{"compound": "KErSn", "space_group": "No. 62", "system": "(013) surface", "method": "ML-DFT-r2SCAN", "r²SCAN adsorption energy of CO [eV]": -1.53}
{"compound": "Th₃NbC₄", "space_group": "No. 221", "system": "(100) surface", "method": "ML-RPBE", "energy of oxygen adsorption with the revised Perdew–Burke–Ernzerhof (RPBE) functional [eV]": -1.30}
{"compound": "LaNiC₂", "space_group": "No. 129", "system": "(001) surface", "method": "ML-DFT-r2SCAN", "nitrogen adsorption energy calculated with the r²SCAN functional [eV]": -0.92}
{"compound": "VW₃Se₅S₃", "space_group": "No. 160", "system": "(112̄0) surface", "method": "an ML model of the study of adsorption in HSE06 (starting from r2SCAN's structures)", "DFT-HSE06 adsorption energy of atomic hydrogen [eV]": -0.95}
{"compound": "LaNbMnGe₂", "space_group": "No. 119", "system": "(114) surface", "method": "ML-BEEF-vdW, on RPBE's structures", "ΔE_ads of H* (DFT, BEEF-vdW) [eV]": -0.77}
{"compound": "MnSiP5", "space_group": "P1", "system": "(110) surface", "method": "an ML model of the study of adsorption in HSE06 (starting from r2SCAN+rVV10's structures)", "HSE06 adsorption energy of CO [eV]": -1.08}
{"compound": "LaPd₂PtGe", "space_group": "No. 107", "system": "(110) surface", "method": "ML-DFT-r2SCAN", "fluorine adsorption energy calculated with the r²SCAN functional [eV]": -1.88}
{"compound": "Co₄Ga₃Al", "space_group": "No. 140", "system": "(114) surface", "method": "ML-RPBE", "RPBE adsorption energy of CH₃ [eV]": 0.76}
{"compound": "Hf₆Co₅Ir", "space_group": "No. 71", "system": "(110) surface", "method": "ML-DFT-r2SCAN", "r²SCAN adsorption energy of NH₃ [eV]": -1.17}
{"compound": "ZrGeSb", "space_group": "P4/nmm", "system": "(001) surface", "method": "ML-BEEF-vdW, on RPBE's structures", "E_ads of CO (BEEF-vdW) [eV]": -0.48}
{"compound": "In7Si2", "space_group": "R-3m", "system": "(21-37) surface", "method": "ML-DFT-r2SCAN", "chlorine adsorption energy calculated with the r²SCAN functional [eV]": -0.93}
{"compound": "Gd₂LuNi₉", "space_group": "No. 166", "system": "(101̄7) surface", "method": "ML-DFT-r2SCAN", "r²SCAN adsorption energy of NH₃ [eV]": -1.05}